| Crystal | Symmetry | System | Method | Remark | Result |
|---|---|---|---|---|---|
| P63/mmc Lu(0001) on F-43m AlP(110) | - | - | ML-r2SCAN+rVV10 with HSE06 band edges | this method failed a lab check | φ_Bn 0.53 eV |
| Pb₃Zr₅Ge | P6₃/mcm | neutral zirconium monovacancy, Zr-rich | ML-r²SCAN | - | defect formation enthalpy ΔH_f 1.92 eV |
| Cu₂Ba₂Se₆ | P2₁/c | selenium monovacancy | ML-HSE | further charges may be stable | (+1/0) thermodynamic transition level above the valence band edge 0.14 eV |
| Gd3ONS2 | C2/m | S and N on each other's sites, charge: 0 | ML-r²SCAN | - | swap energy ΔE_swap for two nearby atoms 2.12 eV |
| Ni₃Sn₄(100)/LiPb(10-11) stack | - | - | ML-r2SCAN+rVV10 | this method failed a lab check | work of separation 1.92 J/m^2 |
| Hf₄CaN₆ (130) | Cmcm | - | ML-r²SCAN | - | E_vac − E_VBM 3.80 eV |
| CsCrP₂O₈ | P-1 | - | ML-r2SCAN+U | without LO-TO splitting | highest phonon wavenumber at q = 0 (without LO–TO splitting) 1128 1/cm |
| Nb₇ScZr₂Ca₄N₁₀ | R-3m | - | ML-r²SCAN | - | bare plasma frequency ω_pl 2.96 eV |
| In0.5Ga0.5As/AlAs0.1875Sb0.8125 on InP0.5625Sb0.4375(110) | - | - | ML-HSE06+SOC | this method failed a lab check | VBO (first layer relative to the second layer) 0.04 eV |
| NbCsFr₃O₃F₃ | F-43m | - | ML-r²SCAN | - | r2SCAN electronic dielectric constant 2.69 |
| Pd12InSb3 | P4/mmm | - | ML-r²SCAN | - | formation energy from the elements -0.41 eV per atom |
| FeMgSrF₆ | P-1 | - | ML-r2SCAN+U | without LO-TO splitting | highest phonon wavenumber at q = 0 (without LO–TO splitting) 507 1/cm |
| Rh₁₃Sn₂Mn₉Zr₁₆ (101) | P4mm | - | ML-r²SCAN | - | work function φ 3.71 eV |
| MoSrO₄ | I4₁/a | oxygen monovacancy, in the growth that favours it most | ML-r2SCAN with HSE06 band edges | further charges may be stable | formation energy ΔE_f with the Fermi level at the center of the bandgap 0.75 eV |
| Ca₂TeSO₈ | P-1 | - | ML-HSE | - | electronic contribution to the dielectric constant 3.00 |
| Sn₂AgMn₂Te₅ | P4/mmm | - | ML-r2SCAN+rVV10 | - | bare plasma frequency ω_pl 1.63 eV |